Learned estimates of DFT results:

an ML model of the study of a defect (r2SCAN, against HSE06's band edges) run on Bi2Mo3O12 (P21/c), interstitial H (remark: further charges may be stable) finished: E_form (mid-gap Fermi level, growth conditions favoring the defect) = -0.1 eV
ML-DFT-r2SCAN run on La3YRh4F24 (Cm) finished: electron effective mass = 6 m_0
ML-r2SCAN+rVV10 run on (0001)-oriented ScGeTe3 surface (R-3) finished: IP = 5.8 eV
ML-r2SCAN+U run on Ga2Ti3O7 (P21/m), at 300 K finished: kL (no isotope scattering) = 2.5 W/(m·K)
ML-DFT-r2SCAN run on NaSr2IO6 (P21/c) finished: electronic dielectric constant = 3.2
ML-DFT-r2SCAN run on Ag2Zn5Ba (I4/mmm) finished: Drude plasma frequency = 5.4 eV
ML-r2SCAN+U run on Mg4Cr4FeNi12O23 (P-1) finished: E_f = -1.8 eV/atom
ML-DFT-r2SCAN run on AlGaAs2(001) with a Ni3Si overlayer finished: interface energy per unit area = 1.3 J/m2
ML-DFT-r2SCAN run on Ni3Pt (Cmcm) finished: Drude plasma frequency = 5.6 eV
ML-r2SCAN+rVV10 run on Fm-3m NaH(100) on I4/mcm BaTe2(101) (remark: this method failed a lab check) finished: separation work = 0.4 J/m2
ML-DFT-r2SCAN run on Ce3PaTa2O12 (P1) finished: hole effective mass = 48 m_0
ML-r2SCAN+rVV10 run on (120)-oriented AgMgPS4 surface (Pna21) finished: IP = 6.0 eV
ML-r2SCAN+rVV10 run on Ba3S2Se (Immm), at 300 K finished: kL (no isotope scattering) = 6 W/(m·K)
ML-r2SCAN with HSE06's shift run on melt-quenched amorphous As0.45Nb0.3Ge0.25 (remark: a learned potential made the glass; this method failed a lab check) finished: estimated Tauc gap energy ET = 1.8 eV
ML-DFT-r2SCAN run on AgSnF5 (C2/c) (remark: without LO-TO splitting) finished: highest Γ-point phonon frequency = 600 cm-1
ML-HSE06 with spin–orbit coupling run on GaAs0.75Sb0.25/Al0.8125Ga0.1875P interface grown on GaAs(001) (remark: this method failed a lab check) finished: Ev(GaAs0.75Sb0.25) - Ev(Al0.8125Ga0.1875P) = 1.2 eV
ML-r2SCAN with HSE06 band edges run on CsCoO2 (R-3m), native Co interstitial (Co_i) (remark: further charges may be stable) finished: ε(+/0) − Ev = 2.1 eV
ML-DFT-r2SCAN run on RuGa2 (Fddd) (remark: without LO-TO splitting) finished: highest Γ-point phonon frequency = 293 cm-1
ML-r2SCAN+rVV10 run on TiN(001)/MgGa2O4(001) (spinel type) (remark: this method failed a lab check) finished: ideal work of separation (W_sep) = 1.3 J/m2
ML-r2SCAN+D3 run on V9Fe5Cu7W15 (Pbcm) finished: estimated band-gap energy = 0.0 eV
ML-r2SCAN+U run on Ca2FeO3 (Immm), at 300 K finished: kL (no isotope scattering) = 10 W/(m·K)
ML-DFT-r2SCAN run on Sm12Mg10Al5Ni6 (Pmm2), single Mg ↔ Sm site swap, charge: 0 finished: antisite pair formation energy (nearby sites) = 0.5 eV
an ML model of the study of adsorption in HSE06 (starting from r2SCAN+rVV10's structures) run on (100)-oriented Cu3Al2W2O12 surface (Pn-3) finished: HSE06 adsorption energy of CO = -0.9 eV
ML-r2SCAN+rVV10 run on RbK3Hg (P21/m) finished: E_f = -0.1 eV/atom
ML-r2SCAN+U+rVV10 run on RbVCl3 (P63/mmc) finished: electron effective mass = 7 m_0
ML-r2SCAN with HSE06 band edges run on Mo3Pt on AlSb(001) (remark: this method failed a lab check) finished: Schottky barrier Φn = 1.0 eV
ML-DFT-HSE06 run on Ba2HoNbO6 (Fm-3m), (110) surface, from the bulk band edges (remark: 4f levels left out) finished: IP = 6.7 eV
ML-DFT-r2SCAN run on Nd2YIn3O9 (C2/c) finished: G = 58 GPa
ML-DFT-r2SCAN run on SrBAsO5 (P3121), neutral Sr vacancy, Sr-rich finished: formation enthalpy = 11.6 eV
ML-r2SCAN+rVV10 run on amorphous Al52Ir36Nb12 oxide (remark: a learned potential made the glass) finished: elastic modulus (E) = 116 GPa
ML-DFT-r2SCAN run on La5Y5Fe2Sb6 (P63/mcm) finished: Drude plasma frequency = 1.7 eV
ML-DFT-HSE06 run on MgZn2S3 (Imm2), Al atom occupying a Zn lattice site (Al_Zn) (remark: further charges may be stable) finished: ε(+/0) − Ev = 3.7 eV